Machine-learning estimates, not calculations

Q: What does estimated HSE06 give for the 1NN complex of C occupying one Al site with the B-on-Al substitution in α-Al2O3 (R-3c) (remark: shallow levels aren't counted)?
A: The thermodynamic +2/+1 level above the valence band is 0.9 eV.